Machine-learning estimates, not calculations

With ML-r2SCAN+rVV10, we obtain for Fd-3m LiZn(110) on P63/m Ti3Se4(10-10) a work of separation (WoS) of 1.21 J m-2.
Calculations on Pm-3m FeNi3(100) on Fm-3m Pt(111) with ML-r2SCAN+rVV10 yield a work of separation (WoS) of 5.29 J m-2.